Estimated by a model fitted to DFT

According to estimated HSE06, Ga on C's site next to interstitial H in 4H-SiC (P63mc) (remark: shallow levels aren't counted) has a (0/-2) CTL above the VBM of 2.72 eV.
According to surrogate HSE06, the complex formed by interstitial copper and interstitial copper in monoclinic hafnium oxide (P2_1/c) (remark: shallow levels aren't counted) has a (+3/+2) CTL above the VBM of 2.18 eV.
At the estimated HSE06 level, Ag on Si's site next to Bi on Si's site in diamond cubic Si (Fd-3m) (remark: shallow levels aren't counted) shows a (+1/0) CTL above the VBM of 0.33 eV.
According to surrogate HSE06, the complex formed by a silicon substitutional on aluminum and interstitial cobalt in aluminum nitride (AlN) (remark: shallow levels aren't counted) has a (+1/0) CTL above the VBM of 4.38 eV.
At the estimated HSE06 level, the complex formed by an arsenic substitutional on silicon and a sulfur substitutional on nitrogen in beta-silicon nitride (remark: shallow levels aren't counted) shows a (-2/-4) CTL above the VBM of 5.64 eV.
According to estimated HSE06, the complex formed by a calcium substitutional on titanium and a niobium substitutional on titanium in anatase (titanium dioxide) (remark: shallow levels aren't counted) has a (+1/-1) CTL above the VBM of 1.16 eV.
At the ML-estimated HSE06 level, the complex formed by a germanium substitutional on tungsten and a manganese substitutional on tungsten in 2H-tungsten disulfide (remark: shallow levels aren't counted) shows a (0/-1) CTL above the VBM of 0.26 eV.
At the estimated HSE06 level, the complex formed by a germanium substitutional on boron and interstitial chromium in h-boron nitride (remark: shallow levels aren't counted) shows a (+2/+1) CTL above the VBM of 0.8 eV.
According to surrogate HSE06, B on Al's site next to Ta on Al's site in α-Al2O3 (R-3c) (remark: shallow levels aren't counted) has a (+2/+1) CTL above the VBM of 4.78 eV.
At the estimated HSE06 level, the complex formed by substitutional platinum and interstitial lithium in germanium (Ge) (remark: shallow levels aren't counted) shows a (+1/0) CTL above the VBM of 0.19 eV.
According to surrogate HSE06, the complex formed by a molybdenum substitutional on tungsten and interstitial iron in 2H-tungsten diselenide (remark: shallow levels aren't counted) has a (+1/0) CTL above the VBM of 1.32 eV.
At the surrogate HSE06 level, a vacancy of F next to interstitial Mn in CaF2 (Fm-3m) (remark: shallow levels aren't counted) shows a (+4/+3) CTL above the VBM of 2.1 eV.
According to surrogate HSE06, Si on N's site next to interstitial Cu in wurtzite GaN (P63mc) (remark: shallow levels aren't counted) has a (+3/+2) CTL above the VBM of 0.29 eV.
At the ML-predicted HSE06 level, the complex formed by a carbon substitutional on oxygen and a gallium substitutional on zinc in zinc oxide (ZnO) (remark: shallow levels aren't counted) shows a (+3/+1) CTL above the VBM of 0.22 eV.
At the estimated HSE06 level, the complex formed by a sodium substitutional on silicon and a phosphorus substitutional on oxygen in quartz (silica) (P3_221) (remark: shallow levels aren't counted) shows a (+1/0) CTL above the VBM of 2.86 eV.
According to estimated HSE06, the complex formed by an arsenic substitutional on magnesium and interstitial nickel in magnesium oxide (MgO) (remark: shallow levels aren't counted) has a (+1/0) CTL above the VBM of 4.58 eV.
According to surrogate HSE06, Ba on Zr's site next to Ca on Zr's site in monoclinic ZrO2 (P21/c) (remark: shallow levels aren't counted) has a (+1/0) CTL above the VBM of 0.68 eV.
According to ML-estimated HSE06, the complex formed by a chlorine substitutional on arsenic and an indium-on-gallium antisite defect in CuAu-I ordered In0.5Ga0.5As (P-4m2) (atomically ordered alloy) (remark: shallow levels aren't counted) has a (+2/+1) CTL above the VBM of 0.44 eV.
According to estimated HSE06, the complex formed by substitutional selenium and substitutional tellurium in carbon (C) (Fd-3m) (remark: shallow levels aren't counted) has a (+1/0) CTL above the VBM of 3.26 eV.
At the estimated HSE06 level, the complex formed by a lithium substitutional on yttrium and a sulfur substitutional on oxygen in bixbyite yttrium oxide (remark: shallow levels aren't counted) shows a (+4/+2) CTL above the VBM of 0.93 eV.
According to ML-HSE06, the complex formed by a copper substitutional on indium and a tungsten substitutional on indium in indium phosphide (InP) (remark: shallow levels aren't counted) has a (0/-1) CTL above the VBM of 1.22 eV.
At the estimated HSE06 level, Mn on Ga's site next to interstitial K in beta-Ga2O3 (C2/m) (remark: shallow levels aren't counted) shows a (+1/0) CTL above the VBM of 2.32 eV.
According to ML-predicted HSE06, the complex formed by a carbon substitutional on germanium and a magnesium substitutional on germanium in rutile germanium dioxide (remark: shallow levels aren't counted) has a (+1/0) CTL above the VBM of 0.37 eV.
At the ML-estimated HSE06 level, the complex formed by a nitrogen substitutional on oxygen and interstitial lithium in rhombohedral lanthanum aluminate (remark: shallow levels aren't counted) shows a (+2/+1) CTL above the VBM of 1.19 eV.